Estimates, from a fitted model

# ML-estimated electronic dielectric constant; ML-estimated enthalpy of formation [eV/atom]
ZnFe2Se4, 10, -0.51
SnPF5, 2.5, -2.51
KBa4DyP6O13, 3.1, -2.83
Sb6Te9RuSe2, 37, -0.16
Ir0.364Mo0.546O2, 6.5, -1.52
Sr2Cd(BrO)2, 3.7, -2.43
TaNi2Sb3S8, 12, -0.53
Sr2Mg2Fe12O22, 4.8, -2.04